About these data: all values are estimated by a machine-learned model of the named method and are neither calculated nor measured. Some random noise has been added.

Going by ML-r2SCAN meta-GGA, the minimum segregation energy (interface minus semiconductor interior, at the most favourable site) for substitutional Be at the Si(100) face beneath a layer of LaGe (remark: an idealized interface) should be -1.6 eV.
Applied to the F interstitial at the plane of contact between a-Al₂Mg₂O₅ and Si(100) (remark: an idealized interface; a learned potential made the glass), ML-r2SCAN meta-GGA gives the segregation energy (dopant energy at the best interface site minus that inside the semiconductor) as -2.2 eV.
With ML-r2SCAN meta-GGA, the interface segregation energy (referenced to the dopant inside the semiconductor, negative if the best interface site attracts it) for the Mo_i defect located at the Si(100)/a-In₀.₉P₀.₁O₁.₆ boundary (remark: an idealized interface; a learned potential made the glass) is about 0.22 eV.
The interfacial dopant segregation energy that ML-r2SCAN meta-GGA assigns to N substituting for Si where Ta₂Co meets Si(100) (remark: an idealized interface) is -2.5 eV.
For the segregation energy (dopant energy at the best interface site minus that inside the semiconductor) of a single Cu interstitial at the interface of TiSi₂ on Ge(111) (remark: an idealized interface), ML-r2SCAN meta-GGA yields about -1.8 eV.
At the ML-r2SCAN meta-GGA level, the segregation energy per dopant atom for Se on a host lattice site located at the Si(111)/Ni₂B boundary (remark: an idealized interface) is -1.2 eV.
ML-r2SCAN meta-GGA predicts the dopant segregation energy (best interface site relative to the semiconductor interior, negative if the interface is preferred) for Al occupying one Si site at the Nb₄N₅/Si(100) interface (remark: an idealized interface) to be about -1.1 eV.
The interfacial segregation energy for an interstitial B atom sitting between the a-HfSiO₄ film and the Si(100) surface (remark: an idealized interface; a learned potential made the glass), according to ML-r2SCAN meta-GGA, is -0.7 eV.
Property: best-site segregation energy (interface minus semiconductor interior); system: the Na/Si(110) interface with Mn at an interstitial site (remark: an idealized interface); ML-r2SCAN meta-GGA value: about -1.65 eV.
Modelling substitutional Al on the Ge site at the interface that Ge(110) forms with HfSi (remark: an idealized interface) with ML-r2SCAN meta-GGA, one finds that the segregation energy (final minus initial energy as the dopant leaves the semiconductor interior for the best interface site) is -0.9 eV.
The table lists the ML-r2SCAN meta-GGA interfacial segregation energy (energy at the preferred interface site, taking the semiconductor interior as zero) for the Pb/SiGe(110) heterointerface hosting the N_Si substitutional defect (remark: an idealized interface) as about -2.0 eV.
As for the S_Si substitutional defect at the junction of Ga (α-gallium) and Si(110) (remark: an idealized interface), the interface segregation energy with ML-r2SCAN meta-GGA comes out at about -2.2 eV.
In the ML-r2SCAN meta-GGA description of an extra Na atom between lattice sites at the plane of contact between La₅Si₃ and Si(100) (remark: an idealized interface), the energy of segregation (dopant at the optimal interface site minus dopant in the semiconductor) is -1.0 eV.
The ML-r2SCAN meta-GGA value of the bulk-to-interface segregation energy for Sb at a site normally held by Si at the junction of HfMo₂ and Si(100) (remark: an idealized interface) is -0.7 eV.
